LaCo₆Ga₆ intermetallic [Immm] / ML-r²SCAN / shear modulus 63 GPa
β-In0.5Ga1.5O3/β-Al1.25In0.5Ga0.25O3 on β-Al0.25Ga1.75O3(−201) / an ML model of a dielectric-dependent hybrid+SOC (remark: this method failed a lab check) / conduction band offset (β-Al₁.₂₅In₀.₅Ga₀.₂₅O₃ relative to β-In₀.₅Ga₁.₅O₃) 0.79 eV
Ce₂Ge₂As₅O₁₄ [P6/m] / ML-r2SCAN+U / estimated bandgap energy 0.11 eV
RbBi₃Se₂O₁₁ [C2/m] / ML-r²SCAN / effective hole mass 3.4 mₑ
Ru2Sc5Zr2N6 [P63/mmc] / ML-r2SCAN+rVV10 / shear modulus 129 GPa
SrNb2S6 [P21/c] / ML-r2SCANh / electronic dielectric constant 8.4
PdTe on 3C-SiC(001) / ML-r2SCAN with HSE06 band edges (remark: this method failed a lab check) / Φ_Bn 0.50 eV
zinc sulfide (ZnS₃) [C2/c] / ML-r2SCAN+rVV10 / compression modulus 29.8 GPa
CuAlGeTe₄ [I4̄] / ML-r2SCAN+rVV10 / directionally averaged lattice thermal conductivity κ_l at room temperature for a monoisotopic composition (Peierls–Boltzmann equation, r2SCAN) 5.5 W/m·K
amorphous Zr0.84Mg0.08B0.08O0.66N0.81 / ML-r²SCAN (remark: a learned potential made the glass) / zero-frequency dielectric constant 27.5
PtCuZn₂ intermetallic [P1̄] / ML-r²SCAN / estimated bandgap energy 0.00 eV
magnesium mercury fluoride (Mg₂HgF₆) [Pba2] / ML-r²SCAN / average electron effective mass 0.62 mₑ